Surrogate-model predictions

rock-salt TiN (Fm3̄m), vacancy-assisted diffusion of substitutional F on Ti sites by ML-r²SCAN -> migration barrier 3.63 eV
HfZrO₄ (Pc), Zr-site Ga neighboring Hf-site Sc, ordered alloy phase by ML-estimated HSE -> pairing energy for neutral pair from neutral constituents (energy cost of separating the pair) 0.8 eV
monoclinic HfO₂ (P2₁/c), Hf-site Ag neighboring Hf-site Nb by ML-HSE -> pairing energy for Fermi energy at the conduction band edge (energy cost of separating the pair) -0.5 eV
3C-SiC (F4̄3m), Si-site Ge neighboring C-site Sb by ML-predicted HSE -> pairing energy for Ge_Si⁰ + Sb_C⁺¹ ⇌ (Ge_Si–Sb_C)⁺¹ (energy cost of separating the pair) -0.18 eV
wurtzite GaN, Ga-site Sn neighboring a F interstitial by ML-estimated HSE -> pairing energy for Sn_Ga⁺¹ + Fᵢ⁺¹ ⇌ (Sn_Ga–Fᵢ)⁺² (energy cost of separating the pair) -0.59 eV
diamond cubic Si (Fd3̄m), F on a lattice site neighboring Sn on a lattice site by ML-HSE -> pairing energy for F_Si⁰ + Sn_Si⁰ ⇌ (F_Si–Sn_Si)⁰ (energy cost of separating the pair) 0.89 eV
InGaZnO₄ (P2/m), Ga-site La neighboring a Zn antisite on the Ga site, ordered alloy phase by estimated HSE (remark: shallow levels aren't counted) -> charge-state transition level (+1/+2) referenced to the VBM 0.01 eV
2H-MoS₂ (P6₃/mmc), S-site Te neighboring a Be interstitial by ML-HSE -> pairing energy for Fermi energy at mid-gap (energy cost of separating the pair) 0.01 eV